Learned estimates of DFT results for real and hypothetical materials.

ML-r2SCAN meta-GGA run on (110)-oriented Y2Pt4AuSi3 surface [P-4m2] finished: WF = 4.14 eV
ML-r2SCAN meta-GGA run on amorphous In0.59Hf0.41O1.71 (remark: a learned potential made the glass) finished: DC dielectric constant = 17.6
ML-r2SCAN+rVV10 run on Bi5In2O12 [C2/m] finished: ΔEf = -1.31 eV atom⁻¹
ML-r2SCAN+rVV10 with HSE06 band edges run on InGaSb2(001) [P-4m2] [zincblende (100)] deposited on Si(111) [Fd-3m], fit 2 finished: VBO (film relative to the substrate) = 0.48 eV